# ML estimates for known or invented materials

Calculations on the hydrogen interstitial (Hᵢ) in TeSeO₄ in Cc (in the growth that favours it most) with ML-r2SCAN with HSE06 band edges (remark: further charges may be stable) yield a formation energy with Fermi level at valence band top (charge +1) of -1.40 eV.
Calculations on the hydrogen interstitial (Hᵢ) in Li₄Be₃O₅ in Imm2 (in the growth that favours it most) with ML-r2SCAN with HSE06 band edges (remark: further charges may be stable) yield a formation energy with Fermi level at valence band top (charge +1) of -1.38 eV.
Calculations on B on Si's site in Y2Si2O7 in C2/m (in the growth that favours it most) with ML-r2SCAN with HSE06 band edges (remark: further charges may be stable) yield a formation energy with Fermi level at valence band top (charge +1) of 1.87 eV.
Calculations on tantalum-site titanium (Ti(Ta)) in LuTaO₄ in P2/c (in the growth that favours it most) with ML-r2SCAN with HSE06 band edges (remark: further charges may be stable) yield a formation energy with Fermi level at valence band top (charge +1) of 0.75 eV.
With ML-r2SCAN with HSE06 band edges, we obtain for the hydrogen interstitial (Hᵢ) in Ca₂AgBiS₄ in Fmm2 (in the growth that favours it most) (remark: further charges may be stable) a formation energy with Fermi level at valence band top (charge +1) of 0.46 eV.
Calculations on a tellurium-on-thallium antisite (Te(Tl)) in Tl₂TeO₃ in P3̄ (in the growth that favours it most) with ML-r2SCAN with HSE06 band edges (remark: further charges may be stable) yield a formation energy with Fermi level at valence band top (charge +1) of -0.40 eV.
Calculations on Li on Sr's site in Sr2SnO4 in Cmce (in the growth that favours it most) with ML-r2SCAN with HSE06 band edges (remark: further charges may be stable) yield a formation energy with Fermi level at valence band top (charge +1) of 1.74 eV.
With ML-r2SCAN with HSE06 band edges, we obtain for a zinc vacancy (V(Zn)) in Zn₃HgS₄ in I4̄2m (in the growth that favours it most) (remark: further charges may be stable) a formation energy with Fermi level at valence band top (charge +1) of 1.80 eV.
With ML-r2SCAN+rVV10 with HSE06 band edges, we obtain for a potassium interstitial (Kᵢ) in K₂SnS₃ in P1̄ (in the growth that favours it most) (remark: further charges may be stable) a formation energy with Fermi level at valence band top (charge +1) of -1.02 eV.
Calculations on a barium-on-silver antisite (Ba(Ag)) in Ba₄AgFeO₆ in Cmcm (in the growth that favours it most) with ML-r2SCAN with HSE06 band edges (remark: further charges may be stable) yield a formation energy with Fermi level at valence band top (charge +1) of 0.25 eV.
Calculations on Pd vacancy in BePdSe2 in I-42d (in the growth that favours it most) with ML-r2SCAN+rVV10 with HSE06 band edges (remark: further charges may be stable) yield a formation energy with Fermi level at valence band top (charge +1) of 1.29 eV.
Calculations on Al on Se's site in HgAlSe2 in I-42d (in the growth that favours it most) with ML-r2SCAN with HSE06 band edges (remark: further charges may be stable) yield a formation energy with Fermi level at valence band top (charge +1) of 2.84 eV.
Calculations on copper-site magnesium (Mg(Cu)) in Cu₃NbTe₄ in P4̄3m (in the growth that favours it most) with ML-r2SCAN+rVV10 with HSE06 band edges (remark: further charges may be stable) yield a formation energy with Fermi level at valence band top (charge +1) of 0.37 eV.
Calculations on a phosphorus vacancy (V(P)) in Sn₂P₂Se₆ in P2₁/c (in the growth that favours it most) with ML-r2SCAN with HSE06 band edges (remark: further charges may be stable) yield a formation energy with Fermi level at valence band top (charge +1) of 0.48 eV.
Calculations on the hydrogen interstitial (Hᵢ) in SiSeS in C2/m (in the growth that favours it most) with ML-r2SCAN+rVV10 with HSE06 band edges (remark: further charges may be stable) yield a formation energy with Fermi level at valence band top (charge +1) of 0.50 eV.
With ML-r2SCAN with HSE06 band edges, we obtain for a vanadium-on-gallium antisite in GaVO₄ in P1̄ (in the growth that favours it most) (remark: further charges may be stable) a formation energy with Fermi level at valence band top (charge +1) of -2.33 eV.
With ML-r2SCAN with HSE06 band edges, we obtain for a copper vacancy (V(Cu)) in Cu₂CdO₃ in Pmmn (in the growth that favours it most) (remark: further charges may be stable) a formation energy with Fermi level at valence band top (charge +1) of 1.44 eV.
With ML-r2SCAN with HSE06 band edges, we obtain for phosphorus-site sulfur (S(P)) in Cu₄SiP₈ in I4₁/a (in the growth that favours it most) (remark: further charges may be stable) a formation energy with Fermi level at valence band top (charge +1) of 0.21 eV.
With ML-r2SCAN+rVV10 with HSE06 band edges, we obtain for a selenium interstitial (Seᵢ) in Ba₃As₂Se₈ in P2₁/c (in the growth that favours it most) (remark: further charges may be stable) a formation energy with Fermi level at valence band top (charge +1) of 0.73 eV.
Calculations on interstitial H in Ag6SnWSe8 in F-43m (in the growth that favours it most) with ML-r2SCAN with HSE06 band edges (remark: further charges may be stable) yield a formation energy with Fermi level at valence band top (charge +1) of 0.75 eV.
Calculations on a lead vacancy (V(Pb)) in HgPb₂SeS₂ in Cmc2₁ (in the growth that favours it most) with ML-r2SCAN+rVV10 with HSE06 band edges (remark: further charges may be stable) yield a formation energy with Fermi level at valence band top (charge +1) of 1.29 eV.
Calculations on an oxygen interstitial (Oᵢ) in CaMgAs₂O₇ in P1̄ (in the growth that favours it most) with ML-r2SCAN with HSE06 band edges (remark: further charges may be stable) yield a formation energy with Fermi level at valence band top (charge +1) of 1.57 eV.
With ML-r2SCAN with HSE06 band edges, we obtain for Sb on Ge's site in Ag2ZnGeS4 in I-4 (in the growth that favours it most) (remark: further charges may be stable) a formation energy with Fermi level at valence band top (charge +1) of -0.19 eV.
With ML-r2SCAN+rVV10 with HSE06 band edges, we obtain for zinc-site gallium (Ga(Zn)) in ZnIn₂GeAs₄ in I4̄2m (in the growth that favours it most) (remark: further charges may be stable) a formation energy with Fermi level at valence band top (charge +1) of -0.28 eV.
Calculations on a silicon vacancy (V(Si)) in Zn₂GeSiP₄ in I4̄ (in the growth that favours it most) with ML-r2SCAN with HSE06 band edges (remark: further charges may be stable) yield a formation energy with Fermi level at valence band top (charge +1) of 1.57 eV.
With ML-r2SCAN with HSE06 band edges, we obtain for Pr on Al's site in GaAlP2 in I-42d (in the growth that favours it most) (remark: further charges may be stable) a formation energy with Fermi level at valence band top (charge +1) of 2.53 eV.
Calculations on a tungsten vacancy (V(W)) in Ge₂WO₅ in Immm (in the growth that favours it most) with ML-r2SCAN with HSE06 band edges (remark: further charges may be stable) yield a formation energy with Fermi level at valence band top (charge +1) of 4.04 eV.
With ML-r2SCAN with HSE06 band edges, we obtain for arsenic-site tellurium (Te(As)) in monoclinic ZnAs₂ (in the growth that favours it most) (remark: further charges may be stable) a formation energy with Fermi level at valence band top (charge +1) of 0.61 eV.
With ML-r2SCAN+rVV10 with HSE06 band edges, we obtain for an arsenic vacancy (V(As)) in GaAlAs₂ in I4̄2d (in the growth that favours it most) (remark: further charges may be stable) a formation energy with Fermi level at valence band top (charge +1) of 2.14 eV.
With ML-r2SCAN with HSE06 band edges, we obtain for a phosphorus-on-silicon antisite (P(Si)) in Zn₄Si₃GeP₈ in I4̄2d (in the growth that favours it most) (remark: further charges may be stable) a formation energy with Fermi level at valence band top (charge +1) of -0.14 eV.
Calculations on oxygen-site chlorine (Cl(O)) in Sr₃HfO₅ in P2/c (in the growth that favours it most) with ML-r2SCAN with HSE06 band edges (remark: further charges may be stable) yield a formation energy with Fermi level at valence band top (charge +1) of -2.44 eV.
With ML-r2SCAN+rVV10 with HSE06 band edges, we obtain for F on Te's site in Ba2OTe in P4/nmm (in the growth that favours it most) (remark: further charges may be stable) a formation energy with Fermi level at valence band top (charge +1) of -1.54 eV.